Machine-learning estimates for real and hypothetical materials

The (001) face of monoclinic ordered W0.4Mo0.6S3 (P2_1) was studied in ML-r2SCAN+U+rVV10, where its ionization energy equals 5.71 eV.
Within ML-r2SCAN+rVV10, the (0001) face of rhombohedral Li2TaVO6 (R3) is found to have an ionization energy of 6.94 eV.
Within ML-r2SCAN+U+rVV10, the (001) face of monoclinic Sn3O4 (C2/c) is found to have an ionization energy of 5.47 eV.
Within ML-r2SCAN, the (112) face of tetragonal HfO2 (I4_1/amd) is found to have an ionization energy of 7.30 eV.
The (101) surface of C12H7Br2N (P21) was studied in ML-r2SCAN, where its ionization energy equals 5.74 eV.
The (100) face of tetragonal Hf2(BO4)(VO4) (I-4m2) was studied in ML-r2SCAN, where its ionization energy equals 7.66 eV.
The (110) face of orthorhombic AgCaAlTe3 (C222_1) was studied in ML-r2SCAN, where its ionization energy equals 5.43 eV.
The (100) face of cubic CoMn3O4 (P-43m) was studied in ML-r2SCAN+rVV10, where its ionization energy equals 3.83 eV.